None of the values below was calculated or measured; each is a machine-learned estimate of what the named method would yield. Some random noise has been added.

The table lists the ML-estimated HSE06 interstitial trapping energy for a single In2V defect in Ge (Fd-3m) after capturing an interstitial Li atom (remark: all defects neutral) as 1.1 eV.
For the neutral complex binding energy for Ba substituting for Ge paired with a substitutional S atom at nearest-neighbour distance in Ge, the ML-estimated HSE06 value is about 3.0 eV.
In the case of a dopant-vacancy complex of composition As3V in germanium after capturing the Zn_i defect, the neutral-interstitial binding energy from ML-estimated HSE06 is about 3.9 eV.
Turning to a vacant site bordered by three Al in substitutional positions in Ge, the ML-estimated HSE06 full dissociation energy (cost of separating the cluster into a vacancy and individual dopants, all neutral) amounts to 1.5 eV.
